Learned estimates of DFT results for known or invented materials (not calculations)

Task: estimate the ML-DFT (r2SCAN) result for O₃SiSr(100) [P2₁] (from the bulk band edges).
Answer: electron affinity 1.71 eV

Task: estimate the ML-r²SCAN+rVV10 result for FeGa₂S₂Se₂(201) [C2] (from the bulk band edges).
Answer: electron affinity 4.51 eV

Task: estimate the ML-hybrid DFT (HSE06) result for Fr₂Se₂SnTe₂Zn(100) [C2] (from the bulk band edges).
Answer: electron affinity 2.96 eV

Task: estimate the ML-DFT (r2SCAN) result for B₄Ga₃LaO₁₂(11-23) [R32] (from the bulk band edges).
Answer: electron affinity 1.89 eV

Task: estimate the ML-DFT (r2SCAN) result for GeSr₂(101) [Pnma] (from the bulk band edges).
Answer: electron affinity 2.16 eV

Task: estimate the ML-hybrid DFT (HSE06) result for Ca₃OSn(210) [Pm-3m] (from the bulk band edges).
Answer: electron affinity 2.59 eV

Task: estimate the ML-DFT (r2SCAN) result for the (121) surface of Fr2Te [Pnma] (from the bulk band edges).
Answer: electron affinity 1.29 eV

Q: What does ML-DFT (r2SCAN) give for Nd₄O₁₂Zr₃(1-20) [P-1] (from the bulk band edges) (remark: 4f levels left out)?
A: The electron affinity is 1.59 eV.

Q: What does ML-hybrid DFT (HSE06) give for F₅HfRb(010) [Immm] (from the bulk band edges)?
A: The electron affinity is 0.80 eV.

Q: What does ML-DFT (r2SCAN) give for the (001) surface of LaNb4Bi3O16 [P21/c] (from the bulk band edges)?
A: The electron affinity is 3.47 eV.

Q: What does ML-hybrid DFT (HSE06) give for CoO₆SrTi₂(110) [C2/c] (from the bulk band edges)?
A: The electron affinity is 2.51 eV.

Task: estimate the ML-hybrid DFT (HSE06) result for the (100) surface of CsInF3 [I4/mcm] (from the bulk band edges).
Answer: electron affinity 2.17 eV